Neural-network predictions for real and hypothetical materials (not calculations)

[ML-r²SCAN] W alloyed with As (T = 500 K): free energy of grain boundary segregation = -1.89 eV
[ML-r²SCAN] Ti alloyed with Tl (T = 850 K): free energy of grain boundary segregation = -0.33 eV
[ML-r²SCAN] Rh in Cu at 800 K: free energy of grain boundary segregation = -0.13 eV
[ML-r²SCAN] Cu alloyed with Fe (T = 600 K): free energy of grain boundary segregation = -0.15 eV
[ML-r²SCAN] Te in hcp Co at 500 K: free energy of grain boundary segregation = -0.78 eV
[ML-r²SCAN] I in Au at 800 K: free energy of grain boundary segregation = -0.66 eV
[ML-r²SCAN] I in Pt at 600 K: free energy of grain boundary segregation = -1.03 eV
[ML-r²SCAN] Co alloyed with Br (T = 750 K): free energy of grain boundary segregation = -1.19 eV
[ML-r²SCAN] W alloyed with Nb (T = 750 K): free energy of grain boundary segregation = -0.31 eV
[ML-r²SCAN] Ag alloyed with H (T = 600 K): free energy of grain boundary segregation = 0.00 eV
[ML-r²SCAN] La in Ru at 700 K: free energy of grain boundary segregation = -1.60 eV
[ML-r²SCAN] Al alloyed with Re (T = 900 K): free energy of grain boundary segregation = -0.29 eV